One useful number: Ba2MgP2(H2O5)2 (P-1) has an ML-estimated volume per atom of 11.7 Å^3.